Learned estimates of DFT results for known or invented materials

With ML-HSE06, we obtain for rhombohedral Tl₂Mg₃At₈ (R-3m) a predicted band gap with spin-orbit coupling of 1.68 eV.